a-Ge50As18Te17Se15 | ML-r²SCAN with HSE06's shift (remark: a learned potential made the glass; this method failed a lab check) | estimated Tauc gap 0.45 eV
a-Si0.57Mg0.43OxNy (N/(N+O) = 0.4) | ML-r²SCAN with HSE06's shift (remark: a learned potential made the glass; this method failed a lab check) | estimated Tauc gap 4.97 eV
a-Al2O3-HfO2-Y2O3 (30.5 mol% HfO2 and 5.1 mol% Y2O3, balance Al2O3) | ML-r²SCAN with HSE06's shift (remark: a learned potential made the glass; this method failed a lab check) | estimated Tauc gap 5.92 eV
amorphous Nb2O5/TeO2/GeO2-doped HfO2 (9.3 mol% Nb2O5, 7.7 mol% TeO2 and 4.4 mol% GeO2) | ML-r²SCAN with HSE06's shift (remark: a learned potential made the glass; this method failed a lab check) | estimated Tauc gap 4.30 eV
amorphous Ge51Te44S5 | ML-r²SCAN with HSE06's shift (remark: a learned potential made the glass; this method failed a lab check) | estimated Tauc gap 0.36 eV
a-Y2O3-HfO2-TiO2 (29.9 mol% Y2O3 and 14.3 mol% TiO2, balance HfO2) | ML-r²SCAN with HSE06's shift (remark: a learned potential made the glass; this method failed a lab check) | estimated Tauc gap 4.51 eV
amorphous Fe66P23B11 oxide | ML-r²SCAN with HSE06's shift (remark: a learned potential made the glass; this method failed a lab check) | estimated Tauc gap 4.21 eV
amorphous Si77Cu23 oxynitride with 19% N | ML-r²SCAN with HSE06's shift (remark: a learned potential made the glass; this method failed a lab check) | estimated Tauc gap 4.36 eV
a-Si0.58Al0.36W0.06OxNy (N/(N+O) = 0.65) | ML-r²SCAN with HSE06's shift (remark: a learned potential made the glass; this method failed a lab check) | estimated Tauc gap 4.25 eV
a-S55Te23Ge18Sb4 | ML-r²SCAN with HSE06's shift (remark: a learned potential made the glass; this method failed a lab check) | estimated Tauc gap 1.33 eV
amorphous Y63Si29Al8 oxynitride with 10% N | ML-r²SCAN with HSE06's shift (remark: a learned potential made the glass; this method failed a lab check) | estimated Tauc gap 4.90 eV
amorphous Hf32Se27Zr25La16 oxide | ML-r²SCAN with HSE06's shift (remark: a learned potential made the glass; this method failed a lab check) | estimated Tauc gap 4.67 eV
Pd52La48 amorphous alloy | ML-r²SCAN with HSE06's shift (remark: a learned potential made the glass; this method failed a lab check) | estimated Tauc gap 2.59 eV
amorphous Al2O3/Ta2O5-doped HfO2 (4.3 mol% Al2O3 and 4.3 mol% Ta2O5) | ML-r²SCAN with HSE06's shift (remark: a learned potential made the glass; this method failed a lab check) | estimated Tauc gap 5.19 eV
a-Hf0.48Ti0.36Zr0.16O2 | ML-r²SCAN with HSE06's shift (remark: a learned potential made the glass; this method failed a lab check) | estimated Tauc gap 4.28 eV
a-HfO2-Al2O3-La2O3 (25.7 mol% Al2O3 and 21.3 mol% La2O3, balance HfO2) | ML-r²SCAN with HSE06's shift (remark: a learned potential made the glass; this method failed a lab check) | estimated Tauc gap 5.70 eV
a-Bi57Sb31P12 | ML-r²SCAN with HSE06's shift (remark: a learned potential made the glass; this method failed a lab check) | estimated Tauc gap 0.53 eV
amorphous Lu47Zr33Hf20 oxide | ML-r²SCAN with HSE06's shift (remark: a learned potential made the glass; this method failed a lab check) | estimated Tauc gap 5.29 eV
amorphous Al72Sr20Si8 oxide | ML-r²SCAN with HSE06's shift (remark: a learned potential made the glass; this method failed a lab check) | estimated Tauc gap 5.56 eV
a-PbO-ZrO2-TiO2 (23 mol% ZrO2 and 13 mol% TiO2, balance PbO) | ML-r²SCAN with HSE06's shift (remark: a learned potential made the glass; this method failed a lab check) | estimated Tauc gap 3.01 eV
amorphous Si52Ge43P5 oxide | ML-r²SCAN with HSE06's shift (remark: a learned potential made the glass; this method failed a lab check) | estimated Tauc gap 5.68 eV
a-As37Te34Se29 | ML-r²SCAN with HSE06's shift (remark: a learned potential made the glass; this method failed a lab check) | estimated Tauc gap 0.95 eV
a-HfO2-ZrO2 (molar ratio 64:36) | ML-r²SCAN with HSE06's shift (remark: a learned potential made the glass; this method failed a lab check) | estimated Tauc gap 5.23 eV
amorphous Co52La26Hf22 oxide | ML-r²SCAN with HSE06's shift (remark: a learned potential made the glass; this method failed a lab check) | estimated Tauc gap 4.12 eV
a-Si0.81Ta0.19OxNy (N/(N+O) = 0.5) | ML-r²SCAN with HSE06's shift (remark: a learned potential made the glass; this method failed a lab check) | estimated Tauc gap 3.68 eV
a-SnO2-In2O3-P2O5-Al2O3 (13.9 mol% In2O3, 8.9 mol% P2O5 and 3.8 mol% Al2O3, balance SnO2) | ML-r²SCAN with HSE06's shift (remark: a learned potential made the glass; this method failed a lab check) | estimated Tauc gap 2.71 eV
amorphous Si55Al24B15P6 oxide | ML-r²SCAN with HSE06's shift (remark: a learned potential made the glass; this method failed a lab check) | estimated Tauc gap 7.15 eV
a-ZnO-GeO2-WO3 (31 mol% GeO2 and 26 mol% WO3, balance ZnO) | ML-r²SCAN with HSE06's shift (remark: a learned potential made the glass; this method failed a lab check) | estimated Tauc gap 4.24 eV
amorphous Ni52P26Hf13Te9 oxide | ML-r²SCAN with HSE06's shift (remark: a learned potential made the glass; this method failed a lab check) | estimated Tauc gap 4.57 eV
amorphous Ge49Ga27Te24 | ML-r²SCAN with HSE06's shift (remark: a learned potential made the glass; this method failed a lab check) | estimated Tauc gap 0.63 eV
amorphous B2O3/ZrO2/Na2O-doped SiO2 (10.3 mol% B2O3, 6.9 mol% ZrO2 and 4.6 mol% Na2O) | ML-r²SCAN with HSE06's shift (remark: a learned potential made the glass; this method failed a lab check) | estimated Tauc gap 6.30 eV
a-S58Te33As9 | ML-r²SCAN with HSE06's shift (remark: a learned potential made the glass; this method failed a lab check) | estimated Tauc gap 0.98 eV